Approximate values from a learned model for known or invented materials (not simulated directly):

[ML-r2SCAN meta-GGA] In1 Na1 Se4 Zn2 [I4̄2m], absolute temperature 300 K: lattice thermal conductivity κ_pure of isotopically pure material = 3.10 W m-1 K-1
[ML-r2SCAN meta-GGA] MoB2O6 [P1], at 300 K: lattice thermal conductivity κ_pure of isotopically pure material = 4.1 W m-1 K-1
[ML-r²SCAN+rVV10] Ca3 O5 Ti1 [P4/mbm], absolute temperature 300 K: lattice thermal conductivity κ_pure of isotopically pure material = 3.6 W m-1 K-1
[ML-r2SCAN meta-GGA] Cu1 O6 Sc2 Sn1 [P2₁/m], absolute temperature 300 K: lattice thermal conductivity κ_pure of isotopically pure material = 6.4 W m-1 K-1
[ML-r²SCAN+rVV10] As2 Cs3 In1 [P4̄3m], temperature: 300: directionally averaged lattice thermal conductivity κ_l at 300 K for a monoisotopic composition (Peierls–Boltzmann equation, r2SCAN) = 0.39 W m-1 K-1
[ML-r²SCAN+U+rVV10] Mn₂(Se₂O₄)(HPO₄)₂·2H₂O [P1̄], absolute temperature 300 K: lattice thermal conductivity κ_pure of isotopically pure material = 2.05 W m-1 K-1
[ML-r2SCAN meta-GGA] O12 Pd2 Rh6 Ti1 [Cmce]: directionally averaged lattice thermal conductivity κ_l at 300 K for a monoisotopic composition (Peierls–Boltzmann equation, r2SCAN) = 23.8 W m-1 K-1
[ML-r2SCAN meta-GGA] Cu3 O4 Rb1 Sr1 [I4̄2d], absolute temperature 300 K: lattice thermal conductivity κ_pure of isotopically pure material = 2.41 W m-1 K-1
[ML-r2SCAN meta-GGA] terbium(III) telluride (Tb₂Te₃) [Fddd]: directionally averaged lattice thermal conductivity κ_l at 300 K for a monoisotopic composition (Peierls–Boltzmann equation, r2SCAN) = 2.34 W m-1 K-1
[ML-r2SCAN meta-GGA] O6 Pd1 Sb1 Y1 [P2₁/c]: directionally averaged lattice thermal conductivity κ_l at 300 K for a monoisotopic composition (Peierls–Boltzmann equation, r2SCAN) = 9.8 W m-1 K-1
[ML-r2SCAN meta-GGA] Ag2 Ge1 S4 Sr1 [Ama2]: directionally averaged lattice thermal conductivity κ_l at 300 K for a monoisotopic composition (Peierls–Boltzmann equation, r2SCAN) = 0.56 W m-1 K-1
[ML-r2SCAN meta-GGA] Ba3 Cu1 K1 Pb3 Pt1 S15 [C2/m]: directionally averaged lattice thermal conductivity κ_l at 300 K for a monoisotopic composition (Peierls–Boltzmann equation, r2SCAN) = 0.68 W m-1 K-1
[ML-r²SCAN+rVV10] Ca4 P2 Te1 [Fd3̄m], absolute temperature 300 K: lattice thermal conductivity κ_pure of isotopically pure material = 3.7 W m-1 K-1
[ML-r2SCAN meta-GGA] Ag1 Cs1 O6 Y4 [I4/mmm], absolute temperature 300 K: lattice thermal conductivity κ_pure of isotopically pure material = 4.9 W m-1 K-1
[ML-r²SCAN+rVV10] tin selenide (SnSe) [Pnma], absolute temperature 300 K: lattice thermal conductivity κ_pure of isotopically pure material = 1.92 W m-1 K-1
[ML-r2SCAN meta-GGA] Bi2 Cs3 In1 [Ibam]: directionally averaged lattice thermal conductivity κ_l at 300 K for a monoisotopic composition (Peierls–Boltzmann equation, r2SCAN) = 0.38 W m-1 K-1